Within ML-r²SCAN+rVV10 with HSE06 band edges, the BaS(100)/Ag4SiO4(111) interface is found to have a valence offset (film less substrate) of -0.01 eV.

Within ML-r²SCAN, the (211) surface of Ca9La8Lu4O27 [Amm2, orthorhombic] is found to have a surface energy of 1.13 J/m².

Within ML-HSE, RbCaPu4F15 [P4/mcc] is found to have an estimated band gap of 2.80 eV.

Within ML-r²SCAN+rVV10, the (001) surface of PdSO3 [P21/m, monoclinic] is found to have an ionization energy of 6.28 eV.

Within ML-r²SCAN+rVV10 with HSE06 band edges, a missing S atom in pyrostilpnite Ag3SbS3 (remark: further charges may be stable) is found to have a transition level above valence band (0/-1) of 1.70 eV.

Within ML-r²SCAN, non-crystalline Fe0.55Si0.15P0.3 (remark: a learned potential made the glass) is found to have a formation energy of -0.12 eV/atom.

Within ML-r²SCAN+rVV10 with HSE06 band edges, CuTe(001)/Ba2ZnSb2(010) (remark: this method failed a lab check) is found to have an electron barrier of 0.69 eV.

Within ML-GGA-PBEsol, a neutral Mg vacancy in MgAgZn2 [I4/mmm] (Mg-rich) is found to have a formation energy of 0.46 eV.

Within ML-r²SCAN, Ca6VCr2Pd3 [Cm, monoclinic] is found to have a plasma frequency of 1.92 eV.

Within an ML model of a dielectric-dependent hybrid + SOC, the SrSnO3–BiAlO3 heterointerface, coherently strained to (001)-oriented Sr0.5Pb0.5Zr0.25Ge0.75O3 (remark: this method failed a lab check) is found to have an electron barrier from the first layer into the second of -0.63 eV.

Within ML-r²SCAN, Hf3Cu4Sn3O14 [P1, triclinic] (for T = 300 K) is found to have an isotopically pure lattice thermal conductivity of 2.36 W/(m K).

amorphous B77P23 was studied in ML-r²SCAN (remark: a learned potential made the glass), where its formation energy equals -0.06 eV/atom.